Machine-learning estimates, not calculations

We ran ML-estimated r2SCAN+rVV10 on the HfO₂ (111) (baddeleyite structure)–Ce (001) interface (remark: this method failed a lab check: a work of adhesion's change between two substrates) and found that its work of separation is 1.8 J/m².

We ran ML-estimated r2SCAN+rVV10 on orthorhombic Ti₉Se₂ (100)/cubic TiRu (100) and found that its work of separation is 5.8 J/m².

When orthorhombic NbB (010)/orthorhombic YSi (010) is calculated with ML-estimated r2SCAN+rVV10, the work of separation is 2.7 J/m².

We ran ML-estimated r2SCAN+rVV10 on hexagonal Hf (101̄1)/trigonal BaMg₂P₂ (0001) (remark: this method failed a lab check: work of separation) and found that its work of separation is 1.6 J/m².